Te4ZnGe (C2/m) by ML-r²SCAN => lowest Drude plasma frequency 3.26 eV
Sr2Cu3O5 (Cmmm) by ML-r²SCAN => vibrational Helmholtz free energy at 50 K 51.6 meV/atom
AsBe$_{12}$ (#139) by ML-r²SCAN => imaginary part of the interband dielectric function at 0.75 eV 36.0
Sn$_{2}$InBi$_{3}$Se$_{8}$ (#12), Cu-on-Se substitution by ML-r²SCAN+rVV10 with HSE06 band edges (remark: further charges may be stable) => (1+/0) charge transition level below the CBM 0.16 eV
Rh$_{2}$Mg$_{3}$Dy$_{2}$La$_{2}$S$_{4}$O (#6) by ML-r²SCAN => volume per atom 19.7 Å³/atom
In$_{6}$K$_{2}$C$_{2}$Te$_{7}$ (#12) by ML-r²SCAN+rVV10 => hydrostatic pressure coefficient of the energy gap -9 meV/GPa
InAuSc (#59) by ML-r²SCAN => g(E$_{F}$) 0.344 per eV per atom
CdMg$_{2}$As$_{2}$ (#73), (111) facet, from the bulk band edges by ML-r²SCAN => EA 3.29 eV
CuKBr$_{3}$ (#12) by ML-r²SCAN+rVV10 shifted to the HSE06 gap => photovoltaic efficiency limit of a 0.5 μm film from direct optical transitions 25.9 %
Rb2AlPu3Se12 (R-3m) by ML-r²SCAN => energy separation to the next conduction band of the same spin 0.01 eV
AuCu$_{4}$La$_{5}$ (#123) by ML-r²SCAN => imaginary part of the interband dielectric function at 2 eV 14.9
CaCdIr (#62) by ML-r²SCAN => optical reflectivity R at 550 nm 54.1 %